A fitted model's guesses for real and hypothetical materials (not first-principles results):

Calculations on LaGeSbSe glass (atomic ratio La:Ge:Sb:Se = 22:14:46:18) with ML-r²SCAN+rVV10 (remark: a learned potential made the glass) yield a formation energy per atom (E_form) of -0.6 eV atom⁻¹.
With ML-r²SCAN+rVV10, we obtain for K2PdP2S6 [Pnma] (remark: without LO-TO splitting) a highest phonon wavenumber at q = 0 (without LO–TO splitting) of 643 cm^-1.
With ML-r²SCAN+rVV10 with HSE06 band edges, we obtain for GeAsSe(001) deposited on In4Sn3O12(001) a valence band offset (GeAsSe relative to In4Sn3O12) of 1.6 eV.
Calculations on migration of the Ba vacancy in Ba3Al3NbSi2O14 [P1] (ion charge: 2, path: the easiest) with ML-HSE06 on a learned potential's paths yield a diffusion barrier of 1.6 eV.